# Surrogate-model predictions for materials that may not exist

rhombohedral SmLaO3 (R3m), at 300 kelvin / ML-DFT-r2SCAN / thermal diffusivity due to phonons: 3.22 mm²/s
orthorhombic NaAgThTe3 (Cmcm) / ML-r²SCAN+rVV10 shifted to the HSE06 gap / direct absorption coefficient at 589 nm: 1.3 per μm
Fm-3m Pt(111) on R-3m RbTbSe2(0001) / ML-r²SCAN+rVV10 with HSE06 band edges (remark: this method failed a lab check; 4f levels left out) / Schottky barrier to the valence band: 0.08 eV
tetragonal GeTe2Se5 (P4/n) / ML-r²SCAN+rVV10 and r²SCAN / stiffness matrix element C13: 11 GPa